Neural-network predictions for materials that may not exist:

compound, space group, system, functional, remark, result
W2Co3Ir3, "P-6m2, No. 187", -, ML-r²SCAN, -, plasma energy 2.85 eV
La4In6O15, C2/c, -, ML-HSE06, -, high-frequency dielectric constant 4.15
Rb6Co2O7, P21/c, -, ML-r2SCAN+U and HSE06, -, high-frequency dielectric constant 3.11
LaMn9Ge8, Imma, -, ML-r²SCAN, -, plasma energy 1.82 eV
La3Pd4As4, "Immm, No. 71", "As and Pd on each other's sites, charge: 0", ML-r²SCAN, -, defect formation energy E_form of a closely spaced antisite pair 1.31 eV
Zr2Pd3Au2, "C2/m, No. 12", -, ML-r²SCAN, -, B0 170 GPa
Na10CaAl8TiS20, P2, -, ML-HSE06, -, predicted bandgap energy 2.56 eV
Co2TiAl, Fm-3m, (110) surface, an ML model of the study of adsorption in HSE06+D4 (starting from r2SCAN's structures), -, HSE06-D4 Ead of H -1.18 eV
SrGdCuSe2S, "P21/c, No. 14", -, ML-r²SCAN, -, optical dielectric constant calculated with r2SCAN 6.91
Hf3TaTi4Mo4C9, "R-3m, No. 166", -, "ML-r2SCAN, quasi-harmonic to first order", -, mean linear thermal expansion coefficient at 300 K from r2SCAN 5.5 ppm/K
Si0.63Hf0.37Ox glass, -, -, ML-r2SCAN+rVV10, a learned potential made the glass, formation energy -3.20 eV/atom
amorphous Sb20Ge14Te38Se28, -, -, ML-r2SCAN+rVV10, a learned potential made the glass, Young's modulus of elasticity 18.9 GPa